{"compound": "Rh₃Ir₂As₄Al(110) surface", "space_group": "No. 123", "method": "ML-RPBE", "ΔE_H (RPBE) [eV]": -0.36}
{"compound": "As", "space_group": "No. 166", "system": "dilute Mo dopant", "method": "ML-r2SCAN+rVV10", "solution energy relative to the elemental solute [eV]": 1.40}
{"compound": "Zn in Al at 450 K", "method": "ML-r²SCAN", "Gibbs free energy of grain boundary segregation [eV]": -0.16}
{"compound": "HgGeN₂(102̄) surface", "space_group": "No. 14", "system": "from the bulk band edges", "method": "ML-r2SCAN+rVV10", "ionisation energy [eV]": 5.78}
{"compound": "Na3Ti3Zn2CuSn", "space_group": "I4mm", "system": "(310) surface", "method": "ML-r²SCAN", "γ_surf [J/m^2]": 0.78}
{"compound": "HoIn₃", "space_group": "No. 221", "method": "ML-r²SCAN", "electrical resistivity at 300 K [μΩ cm]": 12.9}
{"compound": "GaAlSe₃", "space_group": "No. 160", "system": "temperature: 300 K", "method": "ML-r2SCAN+rVV10", "κ_L (isotopically pure) [W m⁻¹ K⁻¹]": 10.4}
{"compound": "Al(111) on Sr-terminated orthorhombic perovskite-structured SrZrO₃(010)", "method": "ML-r2SCAN+rVV10", "remark": "this method failed a lab check", "reversible work per unit area to separate the interface into two free surfaces [J/m^2]": 1.00}
{"compound": "ScNbFe₃Ru", "space_group": "No. 160", "method": "ML-r²SCAN", "compression modulus [GPa]": 163}
{"compound": "Mg₇ScGa₁₆Co₁₆(210) surface", "space_group": "No. 127", "method": "ML-r²SCAN", "work function [eV]": 4.16}
{"compound": "TaWSi(101̄0) surface", "space_group": "No. 189", "method": "ML-r²SCAN", "work function [eV]": 4.41}
{"compound": "WGe₂(110) surface", "space_group": "No. 64", "method": "an ML model of the study of adsorption in HSE06 (starting from r2SCAN+rVV10's structures)", "HSE06-calculated sulfur adsorption energy ΔE_S [eV]": -1.58}
{"compound": "Pnma K2SO4(010) on Pnma GdGaO3(100)", "method": "ML-r2SCAN+rVV10", "remark": "this method failed a lab check", "work per unit area to separate the interface into two free surfaces [J/m^2]": 0.97}
{"compound": "amorphous Se₃₄Te₂₂Si₁₇Sb₁₄As₁₃", "method": "ML-r2SCAN+D3", "remark": "a learned potential made the glass", "energy of formation per atom [eV per atom]": -0.14}
{"compound": "Bi(0001) on fluorite-structured NiSi₂(110)", "method": "ML-r2SCAN+rVV10", "remark": "this method failed a lab check", "reversible work per unit area to separate the interface into two free surfaces [J/m^2]": 0.74}
{"compound": "W2Ga", "space_group": "I4/mcm", "method": "ML-PBEsol", "electrical resistivity at 300 K [μΩ cm]": 28.6}
{"compound": "AlSb(BO₃)₂(21̄1̄6) surface", "space_group": "No. 148", "method": "ML-r²SCAN", "ionisation energy [eV]": 6.49}
{"compound": "Pr2NiCoO6", "space_group": "P21/c", "method": "ML-r2SCAN+U", "formation enthalpy [eV per atom]": -2.48}
{"compound": "6H-SiC(0001)–HfPt₃ interface", "method": "ML-r²SCAN", "areal energy density of the interface [J/m^2]": 1.43}
{"compound": "BaTiGe3O9", "space_group": "P-6c2", "system": "neutral O vacancy, O-rich", "method": "ML-r²SCAN", "E_form [eV]": 3.31}
{"compound": "crystalline Ru3Ti on amorphous ZrO2", "method": "ML-r²SCAN", "remark": "a learned potential made the glass; this method failed a lab check", "metal gate effective work function [eV]": 4.17}
{"compound": "ScGe(001) (Cmcm) on top of BeO(0001)A (P6₃mc)", "method": "ML-r2SCAN+rVV10 with HSE06 band edges", "remark": "this method failed a lab check", "barrier height Φ_Bn [eV]": 4.48}
{"compound": "Ni26Pt5AuSnGe30P", "space_group": "Pm", "method": "ML-r²SCAN", "predicted bandgap energy [eV]": 0.00}
{"compound": "SrLaON", "space_group": "No. 57", "method": "ML-r²SCAN", "direction-averaged phonon thermal conductivity of the isotopically pure crystal at 300 K from the Boltzmann transport equation with r2SCAN [W m⁻¹ K⁻¹]": 5.0}
{"compound": "C₃₀H₄₄S₄", "space_group": "No. 2", "system": "hydrogen-site vacancy", "method": "ML-r2SCAN with HSE06 band edges", "remark": "further charges may be stable", "(-/0) level relative to the valence band maximum [eV]": 3.06}
{"compound": "InGaAs₂(110)–Ta₂Si interface", "method": "ML-r²SCAN", "areal energy density of the interface [J/m^2]": 1.36}
{"compound": "CdZnTe₂(110)–V₂AlC interface", "method": "ML-r²SCAN", "areal energy density of the interface [J/m^2]": 0.91}
{"compound": "LaNbO₄", "space_group": "No. 13", "system": "oxygen diffusion via vacancies, ion charge: -2, path: the easiest", "method": "ML-HSE06 on a learned potential's paths", "migration barrier [eV]": 0.75}
{"compound": "MgSi₂B₁₂", "space_group": "No. 8", "method": "ML-HSE06", "predicted bandgap energy [eV]": 2.21}
{"compound": "Sc5Si3 on 3C-SiC(110)", "method": "ML-r2SCAN with HSE06 band edges", "remark": "this method failed a lab check", "barrier height Φ_Bn [eV]": 0.41}
{"compound": "Ga₂GeTe", "space_group": "No. 122", "system": "germanium-site vacancy", "method": "ML-r2SCAN+rVV10 with HSE06 band edges", "remark": "further charges may be stable", "(-/0) level relative to the valence band maximum [eV]": 0.31}
{"compound": "La₅PTe₅", "space_group": "No. 12", "method": "ML-r²SCAN", "compression modulus [GPa]": 48.6}